# Predictions of a model fitted to DFT

When glassy silicon magnesium aluminum oxide (Mg/(Si+Mg+Al) = 0.24, Al/(Si+Mg+Al) = 0.15) is calculated with ML-r2SCAN+rVV10 (remark: a learned potential made the glass), the density is 2.56 g/cm³.

We ran ML-r2SCAN with HSE06 band edges on a film of RhGe on Si(001) (remark: this method failed a lab check) and found that its electron barrier is 0.61 eV.

When ScV3O9 (C2/c) is calculated with ML-r2SCAN+rVV10, the formation energy is -2.79 eV per atom.

We ran ML-r2SCAN+rVV10 with HSE06 band edges on Al vacancy in GaAl2P3 (Cmc21) (remark: further charges may be stable) and found that its transition level above valence band (+1/0) is 0.87 eV.

When the K0.5Ag0.5Ta0.75Nb0.25O3/BaZr0.5Sn0.5O3 heterojunction, strained to PbSnO3 (001) is calculated with an ML model of a dielectric-dependent hybrid+SOC (remark: this method failed a lab check), the electron barrier from the first layer into the second is 2.84 eV.

We ran ML-DD-RSH-CAM on interstitial Nb in NbGa2Cu5SO7 (P-1) (remark: further charges may be stable) and found that its transition level above valence band (0/-1) is 2.31 eV.

When the (10-10) surface of Sr4Mn3O9 (P63/mmc) (from the bulk band edges) is calculated with ML-r2SCAN+U, the ionization energy is 3.66 eV.

When the Cu host with P solute at T = 750 K is calculated with ML-DFT (r2SCAN), the free energy of segregation to grain boundaries is -0.84 eV.

When largely disordered NiZr on an amorphous ZrO2 substrate is calculated with ML-DFT (r2SCAN) (remark: a learned potential made the glass), the unrelaxed work of separation is 4.23 J/m².

We ran ML-r2SCAN+rVV10 on triclinic C6H16GeI2P2 (P-1) and found that its hole mass is 4.3 m_e.

When cubic NaCl(100) on a monoclinic MgWO4(010) substrate is calculated with ML-r2SCAN+rVV10 with HSE06 band edges, the valence offset (film less substrate) is -0.02 eV.

When amorphous Ge67Au33 oxide is calculated with ML-r2SCAN with HSE06's shift (remark: a learned potential made the glass; this method failed a lab check), the predicted Tauc gap is 3.72 eV.

When orthorhombic Cu2 Ga1 Pd3 (Cmmm) is calculated with ML-DFT (r2SCAN), the predicted band gap is 0.00 eV.

We ran ML-DD-r2SCANH with spin-orbit coupling on monoclinic S8 Sr1 Ta4 (C2/m) and found that its predicted band gap is 0.73 eV.

When monoclinic Bi1 Cl6 Rb3 (C2) is calculated with ML-r2SCAN+rVV10, the electron effective mass is 1.81 electron masses.

When Ag2Ca2Te3 (R-3m) is calculated with ML-DFT (r2SCAN), the bulk modulus is 43.1 GPa.

When the trigonal As2 P1 Sb6 (10-10) surface (P-3m1) is calculated with ML-r2SCAN+D4, the surface energy is 0.44 J/m².

When a vacancy on the P sublattice (V_P) in chalcopyrite BeSiP2 is calculated with ML-hybrid DFT (HSE06) (remark: further charges may be stable), the transition level above valence band (+1/0) is 1.08 eV.

When SrGe2IF5 (Pmma) is calculated with ML-r2SCAN+rVV10, the formation energy is -2.62 eV per atom.

When monoclinic Ag3 Mn1 Pd2 Se6 (C2/m) is calculated with ML-hybrid DFT (HSE06), the predicted band gap is 0.00 eV.

When the β-Al0.5In0.25Ga1.25O3/β-AlIn0.5Ga0.5O3 heterojunction, strained to β-Al0.5Ga1.5O3 (001) is calculated with an ML model of a dielectric-dependent hybrid+SOC (remark: this method failed a lab check), the hole barrier from the first layer into the second is 0.00 eV.

When trigonal Mn1 N9 Sm3 Zr5 (P3m1) is calculated with ML-DFT (r2SCAN), the shear modulus is 127 GPa.

We ran ML-r2SCAN+rVV10 on amorphous N55Y45 oxynitride with 33% N (remark: a learned potential made the glass) and found that its density is 4.49 g/cm³.

When the (114) surface of NbMo3 (P4/mmm) is calculated with ML-DFT (r2SCAN), the surface energy is 3.20 J/m².